compound	space group	theory	remark	result
tetragonal HfO2(001)/wurtz-stannite AgCd2GaS4(110)	-	ML-r²SCAN+rVV10 with HSE06 band edges	-	VBM of the film relative to the substrate -2.28 eV
LaInF6	R-3	ML-r²SCAN+U	without LO-TO splitting	maximum zone-center phonon frequency (no LO-TO splitting) 553 cm-1
amorphous Co0.55P0.23Zn0.22	-	ML-r2SCAN meta-GGA	a learned potential made the glass	mass density ρm 7.67 g/cm³
monoclinic CS	C2/m	ML-HSE06 hybrid DFT	-	predicted bandgap 2.89 eV
SrInAlO4	Pnma	ML-HSE06 hybrid DFT	-	static relative permittivity 10.6
Rh2Si/ZnO(000-1) Schottky junction	-	ML-r²SCAN with HSE06 band edges	this method failed a lab check	Schottky barrier Φn 0.10 eV
tetragonal YTa7Co14Ni10	P-42m	ML-r2SCAN meta-GGA	-	bulk modulus B 209 GPa
orthorhombic TaWCN	Pmm2	ML-r2SCAN meta-GGA	-	ρ(300 K) 20.3 μΩ-cm
Sb2Te3 monolayer supported on NiSi2(111)	-	ML-r²SCAN+rVV10	-	Wad (unrelaxed) 0.59 J m⁻²
orthorhombic AlTiTaN4	Imma	ML-r2SCAN meta-GGA	-	static relative permittivity 156
amorphous As80Ta20 oxynitride with 5% N	-	ML-r2SCAN meta-GGA	a learned potential made the glass	formation energy per atom (ΔEf) -2.01 eV per atom
trigonal Hf3Mg2NiPb6Au2	P-3m1	ML-r2SCAN meta-GGA	-	enthalpy of formation -0.18 eV per atom